# Properties predicted by machine learning for possibly hypothetical materials (not simulated directly)

crystal; symmetry; theory; remark; result
In0.1875Ga0.8125As0.6875Sb0.3125/In0.0625Al0.875Ga0.0625As heterojunction, coherently strained to (001)-oriented InP; -; ML-HSE06 with spin–orbit coupling; this method failed a lab check; band offset CBM(In0.0625Al0.875Ga0.0625As) − CBM(In0.1875Ga0.8125As0.6875Sb0.3125) 0.43 eV
rhombohedral Bi2Te3; R-3m, #166; ML-GW (G₀W₀@HSE06); -; estimated energy band gap 0.71 eV
cubic IrMn3Ge; P213, #198; ML-PBEsol; -; room-temperature resistivity 134 μΩ·cm
AlSb/In0.5Al0.375Ga0.125As heterojunction, coherently strained to (110)-oriented InAs; -; ML-HSE06 with spin–orbit coupling; this method failed a lab check; band offset VBM(AlSb) − VBM(In0.5Al0.375Ga0.125As) 0.34 eV